Properties predicted by machine learning for real and hypothetical materials (not first-principles results):

Calculations on the (100) surface of PdGe in Pnma with an ML model of the study of adsorption in HSE06 (starting from r2SCAN+rVV10's structures) yield an adsorption energy of O by HSE06 of 1.06 eV.

With ML-DFT-r2SCAN, we obtain for CaBRh6 in P4/mmm a resistivity at 300 K of 27.1 μΩ cm.

With ML-DFT-r2SCAN, we obtain for the (10-10) surface of ZnS in P63mc (from the bulk band edges) an ionization potential of 6.42 eV.

Calculations on amorphous Sn36Ga25Ca21In18 oxide with ML-r2SCAN+rVV10 (remark: a learned potential made the glass) yield a density of 5.67 g/cm³.

With ML-r2SCAN+rVV10, we obtain for As61Se39 glass (remark: a learned potential made the glass) a formation energy of 0.03 eV/atom.

With ML-DFT-r2SCAN, we obtain for a (0001)-oriented Rb12In2As6P9 surface in P3 a surface energy of 0.20 J/m2.

With ML-HSE06+SOC, we obtain for the In0.75Ga0.25As0.5625P0.4375–AlAs0.125P0.875 heterointerface on InP(001) (remark: this method failed a lab check) an electron barrier from the first layer into the second of 0.20 eV.

With ML-r2SCAN+U, we obtain for MgCrAs2O7 in P2_1/c an electron effective mass of 0.49 m_e.

With ML-r2SCANh, we obtain for CaSnSiO5 in C2/c a static dielectric constant of 14.5.

Calculations on Ac2ScGaO6 in P2_1/c with ML-DFT-r2SCAN yield a hole mass of 2.01 m_e.

With ML-HSE06+SOC, we obtain for the In0.375Al0.1875Ga0.4375N–Al0.25Ga0.75N heterointerface on GaN(10−10) (remark: this method failed a lab check) a hole barrier from the first layer into the second of 0.35 eV.

With ML-r2SCANh, we obtain for Ba2BN2F in R-3m (remark: without LO-TO splitting) a highest zone-center phonon of 1786 cm-1.

Calculations on IrSbSe4 in P-1 (temperature: 300) with ML-r2SCAN+rVV10 yield a mean lattice thermal conductivity with one isotope of each element at 300 K by the Boltzmann equation in r2SCAN of 3.9 W/(m K).

Calculations on amorphous Al85Ti15 oxide with ML-DFT-r2SCAN (remark: a learned potential made the glass) yield a static dielectric constant of 10.7.

With an ML model of a dielectric-dependent hybrid+SOC, we obtain for the β-Al0.75In0.5Ga0.75O3–β-Al1.25In0.25Ga0.5O3 heterointerface on β-Ga2O3(010) (remark: this method failed a lab check) a hole barrier from the first layer into the second of 0.18 eV.

With ML-DFT-r2SCAN, we obtain for a neutral vacant Cl site (Va_Cl) in CsClAgF7 in P-1 (chlorine chemical potential at its upper limit) a formation energy of 2.84 eV.

With ML-r2SCAN+U, we obtain for Sr3Mo2O7 in Cc a hole mass of 3.17 m_e.

Calculations on the β-Al0.75In0.5Ga0.75O3–β-Ga2O3 heterointerface on β-In0.25Ga1.75O3(−201) with an ML model of a dielectric-dependent hybrid+SOC (remark: this method failed a lab check) yield a hole barrier from the first layer into the second of 0.19 eV.

With ML-r2SCAN+rVV10, we obtain for a W (111) contact to monolayer MoSe2 a unrelaxed work of separation of 1.73 J/m².

With ML-r2SCAN with hybrid band edges, we obtain for amorphous Ta0.7In0.3O2.2 on Ga2AsSb (remark: a learned potential made the glass; this method failed a lab check) an electron barrier of 1.52 eV.

With ML-r2SCAN+rVV10, we obtain for Cs2Li2SiSe4 in P-1 an electron effective mass of 0.80 m_e.

Calculations on amorphous W39Nb33Ta21Pb7 oxide with ML-r2SCAN+rVV10 (remark: a learned potential made the glass) yield a density of 5.40 g/cm³.

With ML-DFT-r2SCAN, we obtain for Mg3Sb4W3C4 in Pm a formation energy of -0.14 eV/atom.

With ML-r2SCAN+U and HSE06, we obtain for Pb2NiF6 in P42/ncm an electronic permittivity of 3.07.